{"formula": "WSnSi₂O₇", "sg": "#5", "case": "W_Sn center", "xc": "ML-HSE06", "remark": "further charges may be stable", "E(+1/0) - E_VBM [eV]": 1.59}
{"formula": "Ca₂Zr₇O₁₆ (calcium zirconium oxide)", "sg": "#117", "case": "V_Ca center", "xc": "ML-r2SCAN with HSE06 band edges", "remark": "further charges may be stable", "E(+1/0) - E_VBM [eV]": 1.22}